{"formula": "CuSnAs2 (copper tin arsenide)", "sg": "I-42d", "xc": "ML-r²SCAN+rVV10", "reflectance (λ = 650 nm) [%]": 29}
{"formula": "LaIn2 intermetallic", "sg": "R3", "xc": "ML-r²SCAN", "reflectance (λ = 650 nm) [%]": 59}
{"formula": "NbZn3 intermetallic", "sg": "I4/mmm", "xc": "ML-r²SCAN", "reflectance (λ = 650 nm) [%]": 45}
{"formula": "MgGaTa3 intermetallic", "sg": "P21/m", "xc": "ML-r²SCAN", "reflectance (λ = 650 nm) [%]": 56}
{"formula": "Sr2CaPd9 intermetallic", "sg": "R-3m", "xc": "ML-r²SCAN", "reflectance (λ = 650 nm) [%]": 60}
{"formula": "NbNi2P2 (niobium nickel phosphide)", "sg": "P-3m1", "xc": "ML-r²SCAN", "reflectance (λ = 650 nm) [%]": 50}
{"formula": "La2Pt2Ge", "sg": "C2/m", "xc": "ML-r²SCAN", "reflectance (λ = 650 nm) [%]": 52}
{"formula": "ZrTiRh4Au2 intermetallic", "sg": "P4/mmm", "xc": "ML-r²SCAN", "reflectance (λ = 650 nm) [%]": 59}
{"formula": "MgScPt2Ni2Al2", "sg": "Pm", "xc": "ML-r²SCAN", "reflectance (λ = 650 nm) [%]": 57}
{"formula": "Ba2Y6SbAs", "sg": "R-3m", "xc": "ML-r²SCAN", "reflectance (λ = 650 nm) [%]": 43}
{"formula": "Sc4SnPTe2", "sg": "P2/m", "xc": "ML-r²SCAN", "reflectance (λ = 650 nm) [%]": 40}
{"formula": "La4Zn3Al intermetallic", "sg": "R-3m", "xc": "ML-r²SCAN", "reflectance (λ = 650 nm) [%]": 59}
{"formula": "La4In3Ag intermetallic", "sg": "Pm-3m", "xc": "ML-r²SCAN", "reflectance (λ = 650 nm) [%]": 59}
{"formula": "TiTa3 intermetallic", "sg": "Fm-3m", "xc": "ML-r²SCAN", "reflectance (λ = 650 nm) [%]": 58}
{"formula": "La8AuGa2", "sg": "C2/m", "xc": "ML-r²SCAN", "reflectance (λ = 650 nm) [%]": 65}
{"formula": "Ba2AgAuP2 (barium silver gold phosphide)", "sg": "P-6m2", "xc": "ML-r²SCAN", "reflectance (λ = 650 nm) [%]": 40}
{"formula": "Sc3RuRh2In3 intermetallic", "sg": "P-62m", "xc": "ML-r²SCAN", "reflectance (λ = 650 nm) [%]": 45}
{"formula": "Y3Co4 intermetallic", "sg": "Immm", "xc": "ML-r²SCAN", "reflectance (λ = 650 nm) [%]": 54}
{"formula": "NbRuB (niobium ruthenium boride)", "sg": "P-62m", "xc": "ML-r²SCAN", "reflectance (λ = 650 nm) [%]": 56}
{"formula": "NiRu5 intermetallic", "sg": "Amm2", "xc": "ML-r²SCAN", "reflectance (λ = 650 nm) [%]": 71}
{"formula": "Ni2SnP (nickel tin phosphide)", "sg": "R3m", "xc": "ML-r²SCAN", "reflectance (λ = 650 nm) [%]": 57}
{"formula": "TiCu3Al intermetallic", "sg": "C2221", "xc": "ML-r²SCAN", "reflectance (λ = 650 nm) [%]": 54}
{"formula": "YFe6B9Pd6", "sg": "Cmcm", "xc": "ML-r²SCAN", "reflectance (λ = 650 nm) [%]": 55}
{"formula": "Zr6MoS2", "sg": "P-62m", "xc": "ML-r²SCAN", "reflectance (λ = 650 nm) [%]": 60}
{"formula": "BaLaBi4Pd18", "sg": "Cm", "xc": "ML-r²SCAN", "reflectance (λ = 650 nm) [%]": 58}
{"formula": "Zr4Ti6Cu2Bi2As3", "sg": "I4/mmm", "xc": "ML-r²SCAN", "reflectance (λ = 650 nm) [%]": 51}
{"formula": "Ba3Si7Ag5Au", "sg": "P-3m1", "xc": "ML-r²SCAN", "reflectance (λ = 650 nm) [%]": 45}
{"formula": "CoSi8", "sg": "I4/mmm", "xc": "ML-r²SCAN", "reflectance (λ = 650 nm) [%]": 52}
{"formula": "Zn2RuRh8 intermetallic", "sg": "C2/m", "xc": "ML-r²SCAN", "reflectance (λ = 650 nm) [%]": 77}
{"formula": "Sc3GaTe3As2W2", "sg": "I-4", "xc": "ML-r²SCAN", "reflectance (λ = 650 nm) [%]": 41}
{"formula": "Al4Co3In", "sg": "P4/mmm", "xc": "ML-r²SCAN", "reflectance (λ = 650 nm) [%]": 50}
{"formula": "Ca2Ge2Pt9Au9", "sg": "P-42m", "xc": "ML-r²SCAN", "reflectance (λ = 650 nm) [%]": 58}